Properties predicted by machine learning for possibly hypothetical materials.

ML-r2SCAN+rVV10 run on La3PaO7 [Cmcm] finished: bulk modulus = 133 GPa
ML-DD-RSH-CAM run on Dy3BiO3 [I4/mmm, No. 139], point defect O(Bi) (remark: further charges may be stable; 4f levels left out) finished: transition level above valence band (0/-1) = 0.58 eV
ML-r2SCAN+rVV10 run on Cs2Cu2PdBr6 [Pna21] finished: electron effective mass = 3.1 electron masses
ML-r2SCAN and r2SCAN+rVV10 run on Mg3O2S [Cc, No. 9] finished: electronic permittivity = 3.31
an ML model of a learned potential run on amorphous Si50Sc50 oxide finished: density = 2.96 g/cm³
ML-r2SCAN+rVV10 run on orthorhombic Ba2ZnBi2 (010)/monoclinic Zn3Mo2O9 (10-2) junction (remark: this method failed a lab check) finished: work of separation = 0.89 J/m²
ML-DFT (r2SCAN) run on amorphous Te0.41Ti0.35Nb0.24O2.12 (remark: a learned potential made the glass) finished: static dielectric constant = 25.2
ML-DFT (r2SCAN) run on CuO [P4_2/mmc, No. 131], point defect Vac(Cu)[0], Cu-rich conditions finished: formation energy = 2.06 eV
ML-hybrid DFT (HSE06) run on Lu3LaTe [Pm-3m, No. 221] finished: estimated band gap = 0.00 eV
ML-HSE06, on the structure from r2SCAN+U run on NaAgCu2O4 [P-1, No. 2] finished: electronic permittivity = 6.29
ML-r2SCAN with HSE06 band edges run on CuMoSe2 [P6_3/mmc, No. 194], point defect Se(i), optimal growth conditions for forming the defect (remark: further charges may be stable) finished: formation energy with Fermi level in mid gap = 2.83 eV
ML-r2SCAN with HSE06 band edges run on ZrSiO4 [I4_1/amd, No. 141], point defect Cl(O), optimal growth conditions for forming the defect (remark: further charges may be stable) finished: formation energy with Fermi level in mid gap = 1.97 eV